| formula | symmetry | method | zero point energy [meV/atom] |
|---|---|---|---|
| SrAg2SnS4 | I222 | ML-r2SCAN+rVV10 | 29.4 |